Machine-learning estimates (not simulated directly).

crystal; symmetry; system; theory; remark; result
Sr3MnBO2N; P4/nmm; (110) surface; ML-r2SCAN+rVV10; -; specific surface energy 0.88 J m-2
Ag₂MgSiSeS₃; Cm, no. 8; -; ML-r2SCAN+rVV10; -; average electron effective mass 0.242 m_0
CdS₁₋ₓSeₓ (x = 0.8125)/Al₀.₁₂₅Ga₀.₈₇₅As₀.₃₇₅Sb₀.₆₂₅ on InP(001); -; -; ML-HSE06 with spin–orbit coupling; this method failed a lab check; valence band offset ΔE_v (positive if lower in Al₀.₁₂₅Ga₀.₈₇₅As₀.₃₇₅Sb₀.₆₂₅) -1.31 eV
CaSO₄(100) [Cmcm]/GaN(100) [F4̄3m] heterojunction; -; -; ML-r2SCAN+rVV10 with HSE06 band edges; -; valence band offset ΔE_v (positive if lower in GaN) -2.30 eV
LiBO₂; I4̄2d, no. 122; -; ML-DFT-r2SCAN; without LO-TO splitting; maximum zone-center phonon frequency (no LO-TO splitting) 1034 cm-1
NaBr(110) [Fm3̄m]/AgGaS₂(110) [I4̄2d] heterojunction; -; -; ML-r2SCAN+rVV10 with HSE06 band edges; -; valence band offset ΔE_v (positive if lower in AgGaS₂) -1.66 eV
Lu₂O₃; Pbcn, no. 60; oxygen diffusion via vacancies, ion charge: -2, path: the easiest; ML-HSE06 on a learned potential's paths; -; migration energy barrier 0.89 eV
TaTi₂B₁₂W₆ (101); Cmme, no. 67; -; ML-DFT-r2SCAN; -; electron work function 4.58 eV
C2/c NdB3O6(10-1) on F-43m VFeSb(100); -; -; ML-r2SCAN+rVV10 with HSE06 band edges; 4f levels left out; valence band offset ΔE_v (positive if lower in VFeSb) -3.62 eV
a-SiO₂/(Th,Zr)O_x/a-HfO₂ (Th:Zr = 75:25 in the interlayer); -; -; ML-DFT-r2SCAN; "a learned potential made the glass; this method failed a lab check; the HfO2 is largely crystalline"; V_th shift -0.334 V
W(100) [Im3̄m]/La₂O₃(0001) [P3̄m1] stack; -; -; ML-r2SCAN+rVV10; this method failed a lab check; separation work 2.10 J m-2
Ca5Te4Se; Immm; -; ML-DFT-HSE06; -; optical dielectric constant 5.62